Estimated by a model fitted to DFT

theta-Al2O3 (C2/m), extra Na atom between lattice sites and a single Cl interstitial side by side by ML-estimated HSE06 (remark: shallow levels aren't counted) → +2/+1 thermodynamic level (from VBM) 1.85 eV